Machine-learning estimates.

According to an ML model of a dielectric-dependent hybrid with spin–orbit coupling, β-Ga0.75Al1.25O3/β-In0.5Al1.5O3 (substrate: β-Al0.25Ga1.75O3(010)) (remark: this method failed a lab check) has an electron barrier from β-Al1.25Ga0.75O3 into β-Al1.5In0.5O3 of -0.55 eV. According to ML-LDA, Mn3Zn3Ge3SbN5 (space group P-1) has a bulk elastic modulus of 112 GPa. According to ML-r²SCAN, trigonal Pd4Mg7Sr3 (space group P-3m1, trigonal) has a Drude plasma energy ħΩ_p of 4.06 eV. At the ML-r2SCAN+rVV10 level, Tl4PaS4 (space group C2/m) shows a predicted E_gap of 0.36 eV. At the ML-r2SCAN with HSE06 band edges level, the interface between V2AlC and H-terminated diamond(111) (remark: this method failed a lab check) shows an n-type Schottky barrier height of 4.86 eV. According to ML-r²SCAN, amorphous FeAuP (atomic ratio Fe:Au:P = 74:15:11) (remark: a learned potential made the glass; the modulus is about 15% above a fully relaxed glass's) has an elastic modulus (E) of 119 GPa. At the ML-r2SCAN+rVV10 level, rhombohedral ZnZr8S3Te4 (space group R-3m, rhombohedral) shows a formation energy of -1.24 eV atom⁻¹. According to ML-r²SCAN, tetragonal Al2GaAg9 (space group P4/mmm, tetragonal) has a formation energy of 0.00 eV atom⁻¹.